Surrogate-model predictions

Within surrogate r²SCAN+rVV10, Fd-3m SrPd2(110) on Fm-3m SrF2(110) (remark: this method failed a lab check: work of separation) is found to have a work of separation of 0.78 J/m². Within surrogate r²SCAN+rVV10, I-42d CdSnP2(110) on P-4m2 AlGaAs2(112) [zincblende (110)] is found to have a work of separation of 1.75 J/m². Within surrogate r²SCAN+rVV10, a Mo (110)/BaCu4S3 (021) junction (remark: this method failed a lab check: work of separation) is found to have a work of separation of 2.71 J/m². a CaMg2Sb2 (0001)/MnPS3 (001) junction was studied in surrogate r²SCAN+rVV10, where its work of separation equals 0.4 J/m². Pbcn W2C(111) on Pm-3m MgPd(100) was studied in surrogate r²SCAN+rVV10, where its work of separation equals 3.79 J/m². Within surrogate r²SCAN+rVV10, a NiSi2 (111)/Zr5Al3C (10-10) junction is found to have a work of separation of 2.9 J/m². Tl (0001)/OsO2 (101) was studied in surrogate r²SCAN+rVV10 (remark: this method has passed no lab check, and failed one on pairs that react), where its work of separation equals 1.08 J/m². a V2AlC (0001)/CaTiO3 (100) junction was studied in surrogate r²SCAN+rVV10 (remark: this method failed a lab check: work of separation), where its work of separation equals 2.59 J/m². a Ca (111)/LuPO4 (100) junction was studied in surrogate r²SCAN+rVV10 (remark: this method failed a lab check: work of separation), where its work of separation equals 1.12 J/m². a tetragonal YSi2 (001)/YIr2 (110) junction was studied in surrogate r²SCAN+rVV10, where its work of separation equals 4.32 J/m². a ZrGe (010)/YNi2 (111) junction was studied in surrogate r²SCAN+rVV10, where its work of separation equals 2.73 J/m². Pm-3n Nb3Au(110) on C2221 Y3TaO7(100) was studied in surrogate r²SCAN+rVV10 (remark: this method failed a lab check: work of separation), where its work of separation equals 2.46 J/m².